Crystal, Symmetry, System, Theory, Remark, Result
Ge7H14NNaO9P2, P-1, -, ML-r2SCAN+rVV10, -, predicted band gap 3.38 eV
Bi2CaReO6, P21/c, -, ML-r2SCAN+U and HSE06, -, static dielectric constant 42.4
Ba2InAsTe2, Pnma, "(031) surface, from the bulk band edges", ML-HSE06 hybrid DFT, -, ionization potential 4.25 eV
GaAs0.5Sb0.5–ZnS0.3125Se0.125Te0.5625 heterointerface grown on In0.75Al0.25As(001), -, -, ML-HSE06+SOC, this method failed a lab check, electron barrier from the first layer into the second 0.48 eV
In0.125Al0.875As0.25Sb0.75–In0.0625Ga0.9375Sb heterointerface grown on Ge(110), -, -, ML-HSE06+SOC, this method failed a lab check, electron barrier from the first layer into the second 0.16 eV
tetragonal Ta5Si3 (110)/triclinic Ca2V2O7 (001) interface, -, -, ML-r2SCAN+rVV10 with HSE06 band edges, this method failed a lab check, electron barrier 0.57 eV
Cu10Hg3Zn2Sn5Te20, C2, "(11-1) surface, from the bulk band edges", ML-HSE06 hybrid DFT, -, ionization potential 5.19 eV
SrSi23, "Pm-3n, No. 223", "neutral vacancy on the silicon sublattice, under silicon-rich conditions", ML-r2SCAN meta-GGA, -, formation energy 2.32 eV
La5GaTi4O17, "Pnnm, No. 58", "(130) face, from the bulk band edges", ML-r2SCAN meta-GGA, -, ionization potential 6.15 eV
W0.54Zr0.21B0.25 amorphous alloy, -, -, ML-r2SCAN meta-GGA, a learned potential made the glass; the modulus is about 15% above a fully relaxed glass's, Young's modulus 205 GPa
Y4IrMg, "F-43m, No. 216", "neutral vacancy on the iridium sublattice, under iridium-rich conditions", ML-r2SCAN meta-GGA, -, formation energy 2.94 eV
Na2SrP4O12, "I-4, No. 82", iron at the strontium position, ML-r2SCAN with HSE06 band edges, further charges may be stable, transition level above valence band (0/-1) 6.03 eV
Ag2ZnSiTe4, I-4, -, ML-r2SCAN+rVV10, -, mean electron effective mass 0.136 electron masses
a-Zr0.35La0.33Lu0.32O1.675, -, -, ML-r2SCAN with HSE06's shift, a learned potential made the glass; this method failed a lab check, predicted Tauc gap 5.20 eV
Ba0.5Sr0.5Hf0.25Ti0.75O3/NaTaO3 on SrTiO3(001), -, -, an ML model of a dielectric-dependent hybrid+SOC, this method failed a lab check, electron barrier from the first layer into the second 0.39 eV
ordered Mg0.75Hg0.25S, "P-3m1, No. 164", -, ML-r2SCAN meta-GGA, without LO-TO splitting, highest zone-center phonon frequency 378 cm⁻¹
Ge3SSe2, "P3m1, No. 156", -, ML-r2SCAN+rVV10, -, hole mass 0.36 m_e
Ba7PbTi8S24, "I4mm, No. 107", "V_Ba migration, ion charge: 2, path: the easiest", ML-r2SCAN on a learned potential's paths, -, migration barrier 2.05 eV
magnesium selenate (MgSeO4), "Cmcm, No. 63", chlorine at the oxygen position, ML-HSE06 hybrid DFT, further charges may be stable, transition level above valence band (+1/0) 2.79 eV
Tl12Si5O16, "I23, No. 197", -, ML-r2SCAN meta-GGA, -, predicted band gap 2.19 eV
C7H6ClNO3S, "P21/c, No. 14", -, ML-r2SCAN+rVV10, -, hole mass 8.2 m_e
KAlCdSe3, Cc, temperature: 300, ML-r2SCAN+rVV10, -, mean lattice thermal conductivity with one isotope of each element at 300 K by the Boltzmann equation in r2SCAN 0.65 W/(m K)
BaSb2, "P21/c, No. 14", -, ML-r2SCAN meta-GGA, -, mean linear thermal expansion at 300 K 16.8 ppm/K
bismuth (Bi), "R-3m, No. 166", S at infinite dilution, ML-r2SCAN+rVV10, -, heat of solution from its element 0.30 eV
TaAl3/4H-SiC (0001) metal-semiconductor junction, -, -, ML-r2SCAN meta-GGA, -, interface energy 1.72 J/m²
SnNb2O7, "Cm, No. 8", -, ML-r2SCAN+rVV10, -, bulk modulus 147 GPa
Ti5C3As2, "R-3m, No. 166", (01-12) face, ML-GGA-PBEsol, -, work function 4.47 eV
Ni0.87Ta0.13 amorphous alloy, -, -, ML-r2SCAN meta-GGA, a learned potential made the glass, formation energy -0.03 eV/atom
In2GeTe4, "C2/c, No. 15", tellurium antisite on the germanium site, ML-HSE06 hybrid DFT, further charges may be stable, transition level above valence band (+1/0) 0.30 eV
Ta9Mn2Al2In4CoP3, Cm, -, ML-r2SCAN meta-GGA, -, resistivity at 300 K 107 μΩ cm
Ba2TiGeO6, Fm-3m, (111) surface, ML-r2SCAN meta-GGA, -, ionization potential 4.75 eV
RuAl (110)/zabuyelite-structured Li2CO3 (001), -, -, ML-r2SCAN+rVV10 with HSE06 band edges, -, electron barrier 3.80 eV